Machine-learning estimates, not calculations

With ML-estimated HSE06, we obtain for a nearest-neighbor pair of lithium on the hafnium site and indium on the hafnium site in monoclinic HfO2 a neutral-state association energy of 1.01 eV.

With ML-estimated HSE06, we obtain for interstitial C carrying total charge +4 in AlN (P63mc) (wurtzite) a migration barrier of 2 eV.